Estimated by a model fitted to DFT

β-Si3N4, S-on-N substitution in the first coordination shell of one Nb atom in place of a host Si atom
functional: ML-HSE06
remark: shallow levels aren't counted
0/-1 thermodynamic level below the CBM: 1.07 eV

zircon-type ZrSiO$_4$, complex formed by a tungsten-for-zirconium substitution and a vanadium interstitial
functional: ML-predicted HSE
pair binding energy (W$_{Zr}$ (q = +2) + vanadium$_{i}$ (q = +2) → (W$_{Zr}$-vanadium$_{i}$) (q = +4), energy released on pairing): -0.92 eV

α-Al2O3 in R-3c, nearest-neighbor pair of Hf in place of one Al atom and As in place of one O atom
functional: estimated HSE06
binding energy (positive if they attract) (between neutral defects): 4.2 eV

YF3, mobile interstitial Cu with charge +1, orthorhombic
functional: ML-estimated r2SCAN
kinetic barrier to long-range diffusion: 1.02 eV

wurtzite GaN, Ti replacing a Ga atom paired with a Cu interstitial
functional: ML-HSE06
binding energy (positive if they attract) (between neutral defects): 0.9 eV

4H-SiC, 1NN complex of the Ru_Si substitutional defect with one S atom in place of a host C atom
functional: ML-predicted HSE06
remark: shallow levels aren't counted
+2/+1 thermodynamic level (from VBM): 1.12 eV

ZnSe, 0 state of interstitial C atoms, zinc-blende
functional: ML-predicted HSE06
migration barrier: 1.14 eV

hexagonal La2O3, 1NN complex of the Al_La substitutional defect with substitutional Mn on the La site
functional: ML-HSE06
remark: shallow levels aren't counted
thermodynamic +3/+2 level above the valence band: 0.51 eV

monoclinic ZrO2, Ga replacing a Zr atom next to a Li interstitial
functional: surrogate HSE06
complex binding energy for total charge +2: 0.47 eV

quartz-type GeO2, interstitial F next to interstitial Li
functional: surrogate HSE06
remark: shallow levels aren't counted
transition level above valence band (+1/0): 0.88 eV

germanium, interstitial Cl atom paired with Cl at an interstitial site at nearest-neighbour distance
functional: surrogate HSE06
binding energy of the neutral pair: 1.04 eV

zinc-blende AlAs in F-43m, Sr at a site normally held by Al immediately neighbouring W substituting for Al
functional: estimated HSE06
pair binding energy (Sr_Al(0) + W_Al(+2) → Sr_Al–W_Al(+2)): 0.84 eV